Machine-learning estimates, not calculations

ML-predicted r2SCAN+rVV10 gives P63/m Nb3Te4(10-10) on P-6m2 ZrTe(10-11) a work of separation per unit area of 1.63 J/m^2.

ML-predicted r2SCAN+rVV10 gives a trigonal Te(10-10)/tetragonal YPO₄(100) stack a work of separation per unit area of 0.33 J/m^2.

ML-predicted r2SCAN+rVV10 gives Pnnm PtGe2(010) on P63/mmc BN(0001) (remark: this method failed a lab check: work of separation) a work of separation per unit area of 0.33 J/m^2.

ML-predicted r2SCAN+rVV10 predicts that Nb(110) on a B-terminated W₂B(001) substrate (remark: this method has passed no lab check, and failed one on pairs that react) has an interface separation energy of 5.16 J/m^2.

ML-predicted r2SCAN+rVV10 predicts that a cubic SrTl(111)/rhombohedral B₁₃C₂(0001) stack has a work of separation per unit area of 2.57 J/m^2.

ML-predicted r2SCAN+rVV10 predicts that a body-centered cubic Ag₃PO₄(110)/cubic KCl(110) stack has a work of separation per unit area of 0.71 J/m^2.

ML-predicted r2SCAN+rVV10 gives P3121 BiPO4(10-10) on I41/a ZrGeO4(112) a work of separation per unit area of 1.36 J/m^2.

ML-predicted r2SCAN+rVV10 predicts that a tetragonal V₃B₂(100)/cubic Fe(110) stack has a work of separation per unit area of 5.09 J/m^2.

ML-predicted r2SCAN+rVV10 predicts that a face-centered cubic Al(111)/orthorhombic Zn₂SnO₄(100) [spinel (110)] stack (remark: this method failed a lab check: work of separation) has a work of separation per unit area of 1.85 J/m^2.

ML-predicted r2SCAN+rVV10 gives a cubic LuMg(100)/orthorhombic SiSe₂(010) stack (remark: this method failed a lab check: work of separation) a work of separation per unit area of 2.79 J/m^2.

ML-predicted r2SCAN+rVV10 gives a rhombohedral SrCN₂(01-12)/cubic ScAuSn(110) stack a work of separation per unit area of 0.98 J/m^2.

ML-predicted r2SCAN+rVV10 gives a B1 NdS(100)/cubic Rb₂TeCl₆(110) stack (remark: this method failed a lab check: work of separation) a work of separation per unit area of 0.95 J/m^2.

ML-predicted r2SCAN+rVV10 gives Fm-3m SrO(100) on P43212 ZnP2(001) a work of separation per unit area of 0.76 J/m^2.

ML-predicted r2SCAN+rVV10 predicts that Pnma PtSi(011) on R-3m PdCoO2(01-15) has a work of separation per unit area of 3.04 J/m^2.

ML-predicted r2SCAN+rVV10 predicts that an orthorhombic CrB(111)/orthorhombic Ni₃B(001) stack has a work of separation per unit area of 4.88 J/m^2.

ML-predicted r2SCAN+rVV10 predicts that an orthorhombic TiGe₂(111)/body-centered cubic Mo(110) stack has a work of separation per unit area of 3.55 J/m^2.